Machine-learning estimates, not calculations

Task: estimate the surrogate r2SCAN+rVV10 result for a rhombohedral B$_{13}$C$_2$(0001)/rhombohedral ZnTiO$_3$(0001) junction (remark: this method failed a lab check: work of separation).
Answer: work of separation 2.8 J m-2

Task: estimate the surrogate r2SCAN+rVV10 result for a cubic Pt(100)/TaN(10$\bar{1}$0) [P$\bar{6}$2m] junction.
Answer: work of separation 4.6 J m-2

Q: What does surrogate r2SCAN+rVV10 give for a tetragonal W$_2$B(001)/cubic LaAlO$_3$(100) junction (remark: this method failed a lab check: work of separation)?
A: The work of separation is 2.8 J m-2.

Q: What does surrogate r2SCAN+rVV10 give for a cubic PbF$_2$(111)/trigonal Te(10$\bar{1}$0) junction?
A: The work of separation is 0.2 J m-2.

Task: estimate the surrogate r2SCAN+rVV10 result for a cubic Ir(100)/hexagonal Zr(0001) junction.
Answer: work of separation 6.8 J m-2

Q: What does surrogate r2SCAN+rVV10 give for Fm-3m Rh(100) on Pmmn RuB2(001)?
A: The work of separation is 4.4 J m-2.

Task: estimate the surrogate r2SCAN+rVV10 result for a cubic ZrB$_{12}$(100)/cubic Ag(111) junction.
Answer: work of separation 1.9 J m-2

Task: estimate the surrogate r2SCAN+rVV10 result for an orthorhombic CaH$_2$(001)/orthorhombic LaYO$_3$(110) junction.
Answer: work of separation 1.2 J m-2

Task: estimate the surrogate r2SCAN+rVV10 result for Fm-3m Pb(100) on P42/mnm MoO2(001).
Answer: work of separation 1.1 J m-2

Task: estimate the surrogate r2SCAN+rVV10 result for a tetragonal Ni$_2$B(110)/hexagonal Tb(10$\bar{1}$1) junction.
Answer: work of separation 4.2 J m-2

Q: What does surrogate r2SCAN+rVV10 give for I4/mmm TaNi2(110) on Im-3m K(111)?
A: The work of separation is 1.1 J m-2.

Task: estimate the surrogate r2SCAN+rVV10 result for a hexagonal Ta$_5$N$_6$(0001)/cubic VRh$_3$(111) junction.
Answer: work of separation 3.2 J m-2

Q: What does surrogate r2SCAN+rVV10 give for a cubic VRh$_3$(110)/cubic CuCl(110) junction (remark: this method failed a lab check: work of separation)?
A: The work of separation is 2.5 J m-2.

Q: What does surrogate r2SCAN+rVV10 give for F-43m ScAuSn(110) on P21/c La2SiO5(010)?
A: The work of separation is 1.4 J m-2.

Q: What does surrogate r2SCAN+rVV10 give for a cubic NiAl(110)/cubic AlP(110) junction (remark: this method failed a lab check: work of separation)?
A: The work of separation is 1.5 J m-2.

Task: estimate the surrogate r2SCAN+rVV10 result for a triclinic CaGe$_2$O$_5$(010)/cubic Si(100) junction.
Answer: work of separation 1.5 J m-2